Estimated by a model fitted to DFT

1. baddeleyite (ZrO2), single Na atom replacing Zr adjacent to Nb at a site normally held by Zr: surrogate HSE06 (remark: shallow levels aren't counted) transition level above valence band (+2/0) 0.56 eV
2. wurtzite GaN, Al on Ga's site next to interstitial C: ML-predicted HSE06 (remark: shallow levels aren't counted) (0/-1) level measured from the valence band maximum 2.93 eV